Surrogate-model predictions

hexagonal Hf(0001) covered by delafossite PtCoO2(0001) was studied in ML-predicted r2SCAN+rVV10, where its work of separation equals 7.43 J/m^2.